Cu2TiRh5B2 (P4/mbm), (201) surface by ML-DFT-r2SCAN -> surface formation energy 2.31 J/m²
Ti19SiS36 (P-3m1, trigonal) by ML-DFT-r2SCAN -> predicted E_g 0.00 eV
ThOTe(001) contacted by RhSi(111) by ML-r²SCAN+rVV10 with HSE06 band edges (remark: this method failed a lab check) -> n-SBH -0.13 eV
TaMnSi(110) surface (P4/nmm, tetragonal) by ML-DFT-r2SCAN -> workfunction 4.25 eV
ScCo/ZnS(110) stack by ML-r²SCAN with HSE06 band edges (remark: this method failed a lab check) -> n-SBH 0.87 eV
CdAs2O4 (P21/c), (001) surface, from the bulk band edges by ML-r²SCAN+rVV10 -> E_vac − E_VBM 6.16 eV
BeO (R3m, rhombohedral) by ML-DFT-r2SCAN (remark: without LO-TO splitting) -> highest optical phonon frequency at Γ 904 1/cm
Rb2In2Ga2SeF10 (R3m) by ML-r²SCAN+D4 -> predicted E_g 2.78 eV
Cd2PH2 (P2_1/c, monoclinic) by ML-DFT-r2SCAN -> r2SCAN electronic dielectric constant 8.2
Mn2In12Ge11Sb7 (R3m) by ML-r²SCAN+rVV10 -> average linear thermal expansion coefficient at 300 K 6.8 ppm/°C
Li5Mn3Ti2O10 (P1, triclinic) by ML-r²SCAN+U, with HSE06's ε∞ -> static k value 26.9
SbTcI (R-3m, rhombohedral) by ML-r²SCAN+rVV10 -> G 19.4 GPa